# Properties predicted by machine learning for real and hypothetical materials (not simulated directly)

compound & space group & case & functional & remark & result \\
\hline
TiSiSb & P4/nmm & (001)-oriented surface & ML-r2SCAN & - & adsorption energy of H by r2SCAN -0.1 eV \\
In0.25Al0.1875Ga0.5625N/GaN on In0.1875Ga0.8125N(0001) & - & - & ML-HSE06 + SOC & this method failed a lab check & electron barrier from the first layer into the second 0.3 eV \\
junction between AlSb$_{0.8125}$As$_{0.1875}$ and Al$_{0.625}$In$_{0.375}$Sb on a (001) InAs substrate & - & - & ML-HSE06 + SOC & this method failed a lab check & hole barrier from the first layer into the second -0.4 eV \\
niobium(IV) iodide & C2/m & (20-1)-oriented surface & ML-r2SCAN+rVV10 & - & surface energy 0.2 J/m² \\
Ca3Ru & Pnma & (021) surface & ML-r2SCAN & - & work function 2.7 eV \\
interface between amorphous Dy$_{0.6}$Ti$_{0.4}$O$_{1.7}$ and InGaAs$_2$ & - & - & ML-r2SCAN with hybrid band edges & a learned potential made the glass; this method failed a lab check; 4f levels left out & electron barrier 2.3 eV \\
NH3BH3 & Cmc21 & O on N's site & ML-r2SCAN+rVV10 with HSE06 band edges & further charges may be stable & transition level above valence band (+1/0) 3.4 eV \\
Y3Pd4Al2 & C2/m & - & ML-r2SCAN & - & phonon-limited resistivity at 300 K 40 μΩ cm \\
In(101) contact to 1L SnSe$_2$ & - & - & ML-r2SCAN+rVV10 with HSE06 band edges & this method failed a lab check & electron barrier 0.0 eV \\
junction between Sn$_{0.03125}$Si$_{0.96875}$ and Ge$_{0.21875}$Si$_{0.78125}$ on a (001) Ge substrate & - & - & ML-HSE06 + SOC & this method failed a lab check & hole barrier from the first layer into the second -0.1 eV \\
ThCr2Si2-type Ni$_2$LaAs$_2$ & - & - & ML-r2SCAN, quasi-harmonic to first order & - & mean linear thermal expansion at 300 K by r2SCAN 14 10⁻⁶/K \\
Co$_6$Fe$_8$Ti$_2$ZrHo & P4/mmm & - & ML-r2SCAN & - & formation energy -0.1 eV per atom \\